Estimated by a model fitted to DFT

α-aluminum(III) oxide (space group No. 167), interstitial manganese atom next to interstitial oxygen / ML-predicted HSE06 / binding energy (positive if they attract) (Fermi level at the conduction band's bottom): 0.03 eV
diamond-cubic carbon, diffusion of interstitial chromium, charge state 0 / surrogate r2SCAN / migration barrier: 2.65 eV
MgO (space group Fm-3m), C on O's site next to a vacancy of Mg / estimated HSE06 (remark: shallow levels aren't counted) / transition level above valence band (+1/0): 2.72 eV
4H-carborundum, Va_C-mediated Hf_C diffusion, charge state +4 / surrogate HSE06 / migration barrier: 5.11 eV
bixbyite yttrium sesquioxide, interstitial beryllium atom next to interstitial oxygen / surrogate HSE06 / binding energy (positive if they attract) (Be_i(+2) + O_i(+1) → Be_i–O_i(+3)): -0.56 eV
A-lanthanum sesquioxide, gallium substituting for oxygen next to interstitial oxygen / ML-estimated HSE06 / binding energy (positive if they attract) (Ga_O(+1) + O_i(-2) → Ga_O–O_i(-1)): 1.75 eV
CuAu-type InGaAs2, tin substituting for indium next to an interstitial manganese atom, modeled as an ordered alloy / surrogate HSE06 (remark: shallow levels aren't counted) / transition level above valence band (+2/+1): 0.21 eV
h-boron nitride (space group No. 194), carbon substituting for boron next to lithium substituting for boron / surrogate HSE06 / binding energy (positive if they attract) (C_B(+1) + Li_B(0) → C_B–Li_B(+1)): 1.21 eV